Neural-network predictions for known or invented materials (not simulated directly).

- magnesium zinc cadmium sulfide Mg4ZnCd3S8 (space group Amm2, orthorhombic): ML-r2SCAN+rVV10 and r2SCAN maximum d33 over all directions 7.0 pC/N